# Learned estimates of DFT results

* glassy gallium-silicon-antimony-tellurium (6 at.% Ga, 16 at.% Si, 27 at.% Sb and 51 at.% Te): ML-r²SCAN+D3 (remark: a learned potential made the glass) formation energy 0.00 eV/atom
* glassy Si33.3Y5O37N24.7: ML-r²SCAN with HSE06's shift (remark: a learned potential made the glass; this method failed a lab check) estimated Tauc gap 4.97 eV
* MgSe(100) [Fm-3m]/Ga2AsP(100) [P-4m2] [zincblende (110)] interface: ML-r²SCAN+rVV10 (remark: this method failed a lab check) work of separation 0.68 J/m²
* CaGe0.25Sn0.75O3/KNbO3 heterojunction, coherently strained to (001)-oriented SrZr0.5Ti0.5O3: an ML model of a dielectric-dependent hybrid with spin–orbit coupling (remark: this method failed a lab check) electron barrier from the first layer into the second -0.79 eV
* LiBr(100) [Fm-3m]/PbZrO3(001) [Pbam] stack: ML-r²SCAN+rVV10 with HSE06 band edges valence offset (film less substrate) 0.09 eV
* NaVS2 in R-3m: ML-HSE06 electronic permittivity 6.47
* Rb7BaCu7Pd8S36 in P21/m: ML-r²SCAN electron effective mass 2.34 electron masses
* SnPd2Mg in P6_3/mmc, (10-10) surface plane: ML-r²SCAN surface energy 1.14 J/m²
* KH(100) [Fm-3m]/Ta3N5(001) [Cmcm] interface: ML-r²SCAN+rVV10 (remark: this method failed a lab check) work of separation 1.38 J/m²
* CdTa on amorphous ZrO2: ML-r²SCAN (remark: a learned potential made the glass) unrelaxed work of separation 0.97 J/m²
* C11H14N2O6S in P21, temperature: 300: ML-r²SCAN mean lattice thermal conductivity with one isotope of each element at 300 K by the Boltzmann equation in r2SCAN 1.18 W/(m K)
* Zn3SrO4 in Pmn2_1, T = 300 K: ML-r²SCAN isotopically pure lattice thermal conductivity 5.4 W/(m K)
* ZrS(001) [P4/nmm]/Ca2Pt3O8(0001) [R-3m] interface: ML-r²SCAN+rVV10 (remark: this method failed a lab check) work of separation 1.07 J/m²
* glassy Al-Hf-Si-O (cation ratio Al:Hf:Si = 70:17:13): ML-r²SCAN with HSE06's shift (remark: a learned potential made the glass; this method failed a lab check) estimated Tauc gap 6.02 eV
* HgCd16MgTe18 in C2: ML-r²SCAN electronic permittivity by r2SCAN 7.59
* glassy germanium-tellurium-sulfur (30 at.% Ge, 35 at.% Te and 35 at.% S): ML-r²SCAN with HSE06's shift (remark: a learned potential made the glass; this method failed a lab check) estimated Tauc gap 0.91 eV
* (Gd,Ba)O_x-inserted amorphous SiO2/HfO2 (inserted cations: 75% Gd, 25% Ba): ML-r²SCAN (remark: a learned potential made the glass; this method failed a lab check; the HfO2 is largely crystalline) threshold shift -0.748 V
* glassy Hf-B-Al-O (cation ratio Hf:B:Al = 73:21:6): ML-r²SCAN+rVV10 (remark: a learned potential made the glass) density 7.97 g/cm³
* amorphous Te73Ta27 oxide: ML-r²SCAN with HSE06's shift (remark: a learned potential made the glass; this method failed a lab check) estimated Tauc gap 3.70 eV
* SnZnAgZr in Pmmm: ML-r²SCAN plasma frequency 4.76 eV
* Mg3CuSiSn4As7P2 in C2/c: ML-r²SCAN mean lattice thermal conductivity with one isotope of each element at 300 K by the Boltzmann equation in r2SCAN 6.1 W/(m K)
* SnPd2Ti2Ge in Pm: ML-r²SCAN hole mass 1.37 m_e
* Al5Ge in Cmcm: ML-r²SCAN phonon-limited resistivity at 300 K 6.5 μΩ cm
* AcGeMoO6 in P312, (11-22) surface plane: an ML model of the study of adsorption in HSE06+D4 (starting from r²SCAN's structures) adsorption energy of NH3 by HSE06+D4 -1.23 eV